Surrogate-model predictions

formula; functional; remark; work of separation W_sep [J m-2]
Ni₃Sn₄(001) on a palladium(111) substrate; ML-r²SCAN+rVV10; -; 3.3
rhodium monotelluride (101̄0) on a rubidium selenide (110) substrate; ML-r²SCAN+rVV10; this method failed a lab check: work of separation; 0.6
titanium diselenide (0001) on a holmium monotelluride (100) substrate; ML-r²SCAN+rVV10; -; 1
indium monotelluride (100) on a silver zinc tin sulfide (001) substrate; ML-r²SCAN+rVV10; this method failed a lab check: work of separation; 0.6
titanium(0001) on a ruthenium(0001) substrate; ML-r²SCAN+rVV10; -; 5.8
Ti₃B₄(001) on a hafnium diboride (101̄1) substrate; ML-r²SCAN+rVV10; -; 3.5
Pm-3m TmTl(100) on F-43m YNiSb(110); ML-r²SCAN+rVV10; this method failed a lab check: work of separation; 2.2
silver(111) on a CuAu₃(111) substrate; ML-r²SCAN+rVV10; -; 2.5
niobium-germanium(100) on a VIr₃(110) substrate; ML-r²SCAN+rVV10; -; 5.9
vanadium(110) on a HfMo₂(110) substrate; ML-r²SCAN+rVV10; -; 4.9
Fm-3m YSe(100) on P4/mmm FePt(001); ML-r²SCAN+rVV10; -; 2.2
bismuth(011̄2) on a Ni₃Sn₄(100) substrate; ML-r²SCAN+rVV10; -; 1.7
ZrRu(110) on a tin dioxide (110) substrate; ML-r²SCAN+rVV10; this method failed a lab check: work of separation; 3.1
Pmmn Ag3Sn(001) on I4/mcm Ta2Ni(110); ML-r²SCAN+rVV10; -; 3.3
silver sulfate (011) on a cuprous oxide (110) substrate; ML-r²SCAN+rVV10; -; 1.5
YbPd(111) on a Nb₃Pt(111) substrate; ML-r²SCAN+rVV10; -; 3.3
body-centered cubic tungsten(110) on a thorium mononitride (100) substrate; ML-r²SCAN+rVV10; -; 2.7
Fd-3m YRh2(110) on P6/mmm TaB2(10-11); ML-r²SCAN+rVV10; -; 3.6
TaIr₃(100) on a radium(100) substrate; ML-r²SCAN+rVV10; -; 2
SrHg(110) on an Y₄C₅(100) substrate; ML-r²SCAN+rVV10; -; 1.2
magnesium(0001) on a niobium-germanium(111) substrate; ML-r²SCAN+rVV10; -; 2.1
Pm-3m TbHg(100) on P-3m1 Ta2C(0001); ML-r²SCAN+rVV10; -; 3.3
arsenic telluride (001) on a RbHoS₂(0001) substrate; ML-r²SCAN+rVV10; -; 0.3
Fm-3m NiSi2(111) on F-43m GaP(111)B; ML-r²SCAN+rVV10; this method failed a lab check: work of separation; 1.7